Predictions of a model fitted to DFT for known or invented materials:

According to ML-r2SCAN with HSE06 band edges, a vacant H site (VH) in triclinic RbBiClH₃ in P1̄ (at the allowed chemical potentials that minimize its formation energy) (remark: further charges may be stable) has a defect formation energy with E$_{F}$ halfway between the VBM and CBM of 0.57 eV.